# Surrogate-model predictions for known or invented materials (not first-principles results)

SnAlSeS$_2$ in No. 7 / ML-DFT (r2SCAN) / highest phonon frequency 466 cm-1
Sr4Ga2Se2S5 in P4/mbm / ML-r2SCAN+rVV10 / highest phonon frequency 396 cm-1
Ba2Cd2Sb2TeP6 in C2/m / ML-r2SCAN+rVV10 / highest phonon frequency 412 cm-1
VBaTeO$_6$ in No. 163 / ML-DFT (r2SCAN) / highest phonon frequency 719 cm-1
RbAgS4 in P212121 / ML-r2SCAN+rVV10 / highest phonon frequency 472 cm-1
BeNa$_5$As$_3$H$_6$O$_{11}$ in No. 11 / ML-DFT (r2SCAN) / highest phonon frequency 3362 cm-1
FeZr$_2$HCl$_3$ in No. 51 / ML-r2SCAN+rVV10 / highest phonon frequency 1314 cm-1
Mn2Ge2O7 in C2/m / ML-r2SCAN+U / highest phonon frequency 974 cm-1